| Formula | Space group | System | Method | Remark | Predicted forbidden gap width at the crystal surface [eV] |
|---|---|---|---|---|---|
| (010) Ca2CdAs2 surface | #36 | - | ML-r2SCAN+rVV10 | - | 1.19 |
| (01-12) NiS(BO3)2 surface | #148 | - | ML-r2SCAN+U | - | 2.75 |
| (-121) Zn7In8Ga8AgO32 surface | #1 | - | ML-DFT (r2SCAN) | - | 0.29 |
| SrO2 | Pmna | (010) surface | ML-DFT (r2SCAN) | - | 2.74 |
| (101) C10H12S4 surface | #2 | - | ML-r2SCAN+rVV10 | - | 1.94 |
| (10-10) Lu3MnAlS7 surface | #173 | - | ML-DFT (r2SCAN) | - | 1.59 |
| (110) SnVO3F surface | #29 | - | ML-DFT (r2SCAN) | - | 0.83 |
| (100) Sr3AlSb3 surface | #62 | - | ML-r2SCAN+rVV10 | - | 0.69 |
| AsSe4 | C2/c | (11-1) surface | ML-r2SCAN+rVV10 | - | 0.89 |
| Tl4SnO8 | C2/m | (100) surface | ML-DFT (r2SCAN) | - | 0.26 |
| (10-10) LiYTiO4 surface | #186 | - | ML-DFT (r2SCAN) | - | 3.35 |
| (010) ZnFe5O9 surface | #14 | - | ML-r2SCAN+U | - | 0.64 |
| (1110) MgBe2Cu2Te5 surface | #119 | - | ML-r2SCAN+rVV10 | - | 0.80 |
| (100) Ca2MgSnCl8 surface | #10 | - | ML-r2SCAN+rVV10 | - | 3.64 |
| (110) In2Si2S7 surface | #15 | - | ML-DFT (r2SCAN) | - | 1.98 |
| (101) Sr2ZnF6 surface | #139 | - | ML-DFT (r2SCAN) | - | 5.35 |
| (010) Cs5Tb3Y2Se6S4 surface | #14 | - | ML-r2SCAN+rVV10 | 4f levels left out | 1.77 |
| (211) Sr2MnO4 surface | #142 | - | ML-r2SCAN+U | - | 0.64 |
| (010) Dy2H5AgN2O5 surface | #14 | - | ML-r2SCAN+rVV10 | 4f levels left out | 2.96 |
| (001) Sr2YS4 surface | #2 | - | ML-r2SCAN+rVV10 | - | 1.87 |
| (001) Rb3CoO3 surface | #2 | - | ML-r2SCAN+U | - | 1.90 |
| (130) BaSr2MgO4 surface | #63 | - | ML-DFT (r2SCAN) | - | 2.95 |
| (1-10) K2Ge2TaNbO10 surface | #2 | - | ML-DFT (r2SCAN) | - | 2.81 |
| (111) WP2O7 surface | #4 | - | ML-r2SCAN+U | - | 0.83 |
| (110) Mg2P3Cl surface | #15 | - | ML-DFT (r2SCAN) | - | 1.50 |
| NaAlSe2 | I4/mcm | (101) surface | ML-r2SCAN+rVV10 | - | 2.93 |
| (010) Hg2WO3F4 surface | #9 | - | ML-DFT (r2SCAN) | - | 2.43 |
| (001) Be3Ge2O7 surface | #4 | - | ML-DFT (r2SCAN) | - | 4.24 |
| (11-1) AlTaO4 surface | #15 | - | ML-DFT (r2SCAN) | - | 4.41 |
| (0001) Bi2Ge2Se5 surface | #164 | - | ML-r2SCAN+rVV10 | - | 0.58 |
| Na4PrCuW4O16 | P21/c | (10-2) surface | ML-DFT (r2SCAN) | 4f levels left out | 1.55 |
| (100) CsMo3O6(PO4)2 surface | #11 | - | ML-r2SCAN+U | - | 1.82 |